Source of all values: a machine-learned model estimating the named method's output, not calculations or measurements. Some random noise has been added.

According to surrogate HSE06, the defect-pair binding energy (all species neutral, positive for attraction) for the Br_As substitutional defect in the first coordination shell of Pt at an interstitial site in GaAs equals about 0.52 eV.
What does surrogate HSE06 give for the defect-defect binding energy of Cu occupying one Zr site directly beside As occupying one Zr site in monoclinic ZrO2 (remark: all defects neutral)? 2.98 eV.
Surrogate HSE06 | interstitial Co next to P at a site normally held by O in rhombohedral LaAlO3 | defect-pair binding energy (all species neutral, positive for attraction) | 3.96 eV
If surrogate HSE06 is used for the nearest-neighbour pair of interstitial Cl and a single Pt atom replacing In in zinc-blende InP, the resulting binding energy (neutral pair relative to its separate neutral parts, positive if bound) is 0.4 eV.
Using surrogate HSE06, we find that the defect binding energy (pair and separate parts all uncharged, positive means bound) for a defect pair in ZnS with interstitial Mn next to a single F atom replacing S is about 1.3 eV.
For the nearest-neighbour pair of Bi at a site normally held by O and a single Li atom replacing Sr in SrTiO3 (I4/mcm), we find the surrogate HSE06 defect binding energy (pair and separate parts all uncharged, positive means bound) to be 4.5 eV.
Modelling a pair of adjacent defects in SnO2 comprising the C-on-Sn substitution and a single Ba atom replacing Sn with surrogate HSE06, one finds that the pairing energy (isolated neutral defects minus neutral pair, positive if bound) is about 2.3 eV.
If you need the defect-defect binding energy for the 1NN complex of the Cl_i defect with Te occupying one F site in CaF2 (remark: all defects neutral), surrogate HSE06 gives 1.9 eV.
Note that the surrogate HSE06 binding energy (neutral pair relative to its separate neutral parts, positive if bound) for a defect pair in zinc-blende InP with the Pt_In substitutional defect next to the Mn_i defect is about 1.8 eV.
Note on one Ga atom in place of a host Y atom next to an interstitial W atom in Y2O3: pair dissociation energy (energy needed to split the neutral pair into isolated neutral defects) with surrogate HSE06 is 2.14 eV.
System: the nearest-neighbour configuration of one Mo atom in an interstitial position and a single Br atom replacing F in fluorite CaF2; functional: surrogate HSE06; pair binding energy (neutral charge states, negative if unbound): -0.3 eV.
With surrogate HSE06, the neutral-pair binding energy (positive when the pair is more stable than its separate neutral parts) for the nearest-neighbour pair of Br substituting for N and Cl at an interstitial site in GaN (P63mc) is about 2.0 eV.
